# Surrogate-model predictions for materials that may not exist

Zr12Fe7Bi7 (P-421m) by ML-r2SCAN meta-GGA -> lowest plasmon 16.8 eV